Estimates, from a fitted model

# ML-estimated hardness [gigapascals]; ML-estimated volume per atom V₀ [Å³]; ML-estimated thermal conductivity [W/(m K)]; ML-estimated enthalpy of formation [eV/atom]
Sc2AlSe: 3.61 20.3 18.0 -1.2
HoPd4B4: 10.1 12.05 16.1 -0.50
VW2: 6.5 15.23 108 -0.04
CaSb: 2.15 31.5 2.09 -1.0
KSnPSe4: 0.95 29.1 0.76 -0.56
MnBRh: 9.0 10.93 13.8 -0.39
Sr(BrO3)2: 1.94 16.37 1.63 -0.8
V0.6Fe0.4WO2: 9.9 11.01 5.5 -1.7